Approximate values: calculated results with some random noise added.

The approximate PBE0 data give the triple donor level (+3/+2) above Ev for a defect pair of molybdenum substituting for indium and aluminum substituting for indium (Mo_In–Al_In) in bixbyite diindium trioxide (Ia-3) as 1.9 eV.
Approximate PBE0 | a defect pair of oxygen substituting for nitrogen and hafnium substituting for aluminum (O_N–Hf_Al) in aluminium nitride | donor level (+1/0) above Ev | about 4.50 eV
Note on a defect pair of sulfur substituting for oxygen and aluminum substituting for silicon (S_O–Al_Si) in low quartz (silicon(IV) oxide): acceptor level (0/−1) above Ev with approximate hybrid DFT (HSE06) is 2.90 eV.
In approximate DFT (r2SCAN), the double donor level (+2/+1) above Ev associated with a defect pair of nitrogen substituting for oxygen and nitrogen substituting for oxygen (N_O–N_O) in alpha-aluminum(III) oxide (R-3c) is 1.07 eV.
Approximate hybrid DFT (HSE06) predicts the donor level (+1/0) above Ev for a defect pair of silicon substituting for aluminum and carbon substituting for oxygen (Si_Al–C_O) in corundum (aluminum(III) oxide) to be about 3.02 eV.
Entry for a defect pair of lutetium substituting for hafnium and fluorine substituting for oxygen (Lu_Hf–F_O) in m-hafnium(IV) oxide: approximate hybrid DFT (HSE06) donor level (+1/0) above Ev = 0.23 eV.
Result for C on O's site next to Ga on Al's site in alpha-Al2O3 (R-3c) (remark: C_O–Ga_Al(+4) may not be converged), approximate DFT (r2SCAN) level, transition level (+4/+3) above Ev: about 0.4 eV.
The approximate DFT (r2SCAN) prediction for the donor level (+1/0) above Ev of a defect pair of a carbon monovacancy and oxygen substituting for carbon (V_C–O_C) in 3C-carborundum (F-43m) is 1.21 eV.
The table lists the approximate DFT (r2SCAN) acceptor level (0/−1) above Ev for a defect pair of a sulfur monovacancy and chlorine substituting for sulfur (V_S–Cl_S) in tungstenite (tungsten(IV) sulfide) (P63/mmc) as 0.92 eV.
Approximate hybrid DFT (HSE06) double donor level (+2/+1) above Ev for an aluminum monovacancy (V_Al) in α-aluminum(III) oxide (remark: v_Al(+2) can rearrange into a lower defect; the host may rearrange around v_Al(+2); the host may rearrange around v_Al(+1); v_Al can rearrange into a lower defect): 1.13 eV.
Here the donor level (+1/0) above Ev for a defect pair of scandium substituting for hafnium and scandium substituting for hafnium (Sc_Hf–Sc_Hf) in ordered Hf0.5Zr0.5O2 (Pc, chemically ordered alloy) (remark: the host may rearrange around Sc_Hf–Sc_Hf(+1)) is given by approximate PBE0 as about 0.98 eV.
Question: For B on N's site next to a vacancy of N in h-BN (P63/mmc) (remark: B_N–v_N(-1) has rearranged away from the named sites; B_N–v_N(-2) has rearranged away from the named sites), what is the double acceptor level (−1/−2) above Ev in approximate DFT (r2SCAN)? Answer: 5.10 eV.
According to approximate DFT (r2SCAN), the acceptor level (0/−1) above Ev for B on N's site next to interstitial H in h-BN (P63/mmc) equals 2.35 eV.
We consider a defect pair of a hydrogen interstitial defect and phosphorus substituting for silicon (H_i–P_Si) in beta-trisilicon tetranitride, for which the approximate hybrid DFT (HSE06) transition level (+2/0) above Ev is about 2.07 eV.
For a defect pair of an oxygen monovacancy and zirconium substituting for yttrium (V_O–Zr_Y) in cubic yttrium sesquioxide, we find the approximate DFT (r2SCAN) double acceptor level (−1/−2) above Ev to be about 5.01 eV.
